Properties predicted by machine learning for materials that may not exist.

## NaPdPaTe3 [P-1, no. 2], (210) surface plane, from the bulk band edges
ML-HSE06 hybrid DFT results
ionization potential (IP): 5.06 eV

## CaAl2O4 [Cmcm], (312) surface, from the bulk band edges
ML-r2SCAN meta-GGA results
ionization potential (IP): 5.78 eV

## Sc5Zn5As3P2O5 [P-1, no. 2], (001) surface plane, from the bulk band edges
ML-HSE06 hybrid DFT results
ionization potential (IP): 4.59 eV

## CaSrO4 [I41/amd], (001) surface, from the bulk band edges
ML-HSE06 hybrid DFT results
ionization potential (IP): 5.91 eV

## CrO2Cl2 [P2_1/c, no. 14], (10-1) surface plane, from the bulk band edges
ML-r2SCAN+rVV10 results
ionization potential (IP): 8.25 eV

## Sr5VO6 [C2/m, no. 12], (131) surface plane, from the bulk band edges
ML-r2SCAN+U results
ionization potential (IP): 2.09 eV

## AuLiGe2O6 [C2/c, no. 15], (22-1) surface plane, from the bulk band edges
ML-HSE06 hybrid DFT results
ionization potential (IP): 8.54 eV

## BiTa7O19 [P-6c2], (0001) surface, from the bulk band edges
ML-r2SCAN meta-GGA results
ionization potential (IP): 8.69 eV

## Ni3HfO5 [Pc, no. 7], (010) surface plane, from the bulk band edges
ML-r2SCAN+U results
ionization potential (IP): 5.77 eV

## RaLa2O4 [Pnma, no. 62], (211) surface plane, from the bulk band edges
ML-r2SCAN meta-GGA results
ionization potential (IP): 4.32 eV

## HgBeS2 [Pna21], (010) surface, from the bulk band edges
ML-HSE06 hybrid DFT results
ionization potential (IP): 6.56 eV

## Mg4Mn5Te3O18 [C2/c, no. 15], (100) surface plane, from the bulk band edges
ML-r2SCAN+U results
ionization potential (IP): 4.77 eV